* NH4FeBr3 (P1), (-112) surface, from the bulk band edges: ML-r2SCAN ionisation energy 5.64 eV
* non-crystalline Sn$_{37}$Ge$_{20}$Se$_{43}$: ML-r²SCAN+rVV10 (remark: a learned potential made the glass) per-atom formation energy -0.16 eV/atom
* N$_{12}$H$_{8}$Br$_{2}$O (Ccc2): ML-HSE06 predicted band-gap energy 4.56 eV
* LiCa$_{6}$Au$_{4}$ (P$\bar{6}$m2): ML-r2SCAN elastic shear modulus 13.0 GPa
* hexagonal barium chloride: ML-HSE06 high-frequency dielectric constant 3.07
* α-Ga$_{2}$O$_{3}$(0001)–HfAl$_{3}$ interface: ML-r²SCAN with HSE06 band edges (remark: this method failed a lab check) Schottky barrier to the conduction band -0.06 eV
* P$_{0.7}$Y$_{0.3}$O$_{1.5}$ on top of Si: ML-r²SCAN with hybrid band edges (remark: a learned potential made the glass; this method failed a lab check) band offset CBM(P$_{0.7}$Y$_{0.3}$O$_{1.5}$) − CBM(Si) 3.29 eV
* LaAgZn$_{3}$ (Cmcm): ML-r²SCAN, from the Fermi surface mean plasma energy ħω_p 4.11 eV